Machine-learning estimates, not calculations

With ML-estimated r2SCAN+rVV10, we obtain for PbCl2(101) (Pnma)/Sc2O2S(0001) (P63/mmc) a work of interfacial separation of 0.36 J m-2. Calculations on Pb(001) on MgSiN2(100) (β-NaFeO2 structure) with ML-estimated r2SCAN+rVV10 (remark: this method failed its lab check) yield a work of separation (WoS) of 0.86 J m-2. With ML-estimated r2SCAN+rVV10, we obtain for VTc(110) (Pm-3m)/SnF3(110) (Fm-3m) (remark: this method failed a lab check: work of separation) a work of interfacial separation of 2.13 J m-2. Calculations on CaSnO3(100) (Pnma)/MgSc2S4(110) (Fd-3m) with ML-estimated r2SCAN+rVV10 yield a work of interfacial separation of 1.12 J m-2. Calculations on TiTc(100) (Pm-3m)/AgCl(100) (Fm-3m) with ML-estimated r2SCAN+rVV10 (remark: this method failed a lab check: work of separation) yield a work of interfacial separation of 2.07 J m-2. With ML-estimated r2SCAN+rVV10, we obtain for ZnSnP2(110) (I-42d)/Cs2PtCl6(110) (Fm-3m) a work of interfacial separation of 0.27 J m-2. With ML-estimated r2SCAN+rVV10, we obtain for Si(100) (Fd-3m)/RbYS2(11-20) (R-3m) a work of interfacial separation of 0.94 J m-2. Calculations on Fm-3m Co2MnSi(111) on Fm-3m NiSi2(111) with ML-estimated r2SCAN+rVV10 yield a work of interfacial separation of 4.91 J m-2. With ML-estimated r2SCAN+rVV10, we obtain for HoHg(110) (Pm-3m)/LaRh2(110) (Fd-3m) a work of interfacial separation of 3.09 J m-2. Calculations on I4/mmm VNi3(101) on Pnnm CaBr2(010) with ML-estimated r2SCAN+rVV10 (remark: this method failed a lab check: work of separation) yield a work of interfacial separation of 0.93 J m-2. With ML-estimated r2SCAN+rVV10, we obtain for FeRh(100) (Pm-3m)/Xe(110) (Fm-3m) (remark: this method failed a lab check: work of separation) a work of interfacial separation of 0.27 J m-2. Calculations on P63/mmc Ti2GaN(0001) on Pnma BaI2(001) with ML-estimated r2SCAN+rVV10 (remark: this method failed a lab check: work of separation) yield a work of interfacial separation of 0.94 J m-2. Calculations on Yb(110) (Fm-3m)/OsAl2(001) (I4/mmm) with ML-estimated r2SCAN+rVV10 (remark: this method failed a lab check: work of separation) yield a work of interfacial separation of 1.85 J m-2. Calculations on TaO2(110) (P42/mnm)/Nb21S8(100) (I4/m) with ML-estimated r2SCAN+rVV10 yield a work of interfacial separation of 1.76 J m-2. With ML-estimated r2SCAN+rVV10, we obtain for ZrSi2(001) (Cmcm)/Ba2Nb5O9(001) (P4/mmm) a work of interfacial separation of 1.29 J m-2. Calculations on Cmcm CaAg(001) on R-3m CdCN2(11-20) with ML-estimated r2SCAN+rVV10 (remark: this method failed a lab check: work of separation) yield a work of interfacial separation of 1.57 J m-2. With ML-estimated r2SCAN+rVV10, we obtain for YAg(111) (Pm-3m)/Ni3P(110) (I-4) a work of interfacial separation of 2.75 J m-2. With ML-estimated r2SCAN+rVV10, we obtain for Pm-3m Ti3AlC(111) on P-6m2 WC(11-20) a work of interfacial separation of 6.11 J m-2. Calculations on Cu(001) on TaSi2(10−11) (C40 structure) with ML-estimated r2SCAN+rVV10 (remark: this method has passed no lab check, and failed one on pairs that react) yield a work of separation (WoS) of 3.18 J m-2. With ML-estimated r2SCAN+rVV10, we obtain for V3Sb(100) (Pm-3n)/Ta3Al2C(100) (P4132) a work of interfacial separation of 4.6 J m-2. With ML-estimated r2SCAN+rVV10, we obtain for V2AlC(0001) (P63/mmc)/MoS2(0001) (R3m) (remark: this method failed a lab check: work of separation) a work of interfacial separation of 2.14 J m-2. With ML-estimated r2SCAN+rVV10, we obtain for I-42d CuAlTe2(001) on P21/c Pb2O3(10-1) a work of interfacial separation of 0.43 J m-2. With ML-estimated r2SCAN+rVV10, we obtain for IrGe4(10-10) (P3121)/Li(110) (Im-3m) a work of interfacial separation of 2.08 J m-2. Calculations on Pd(001) in contact with Si-terminated V3Si(111) with ML-estimated r2SCAN+rVV10 (remark: this method has passed no lab check, and failed one on pairs that react) yield a work of separation (WoS) of 4.63 J m-2.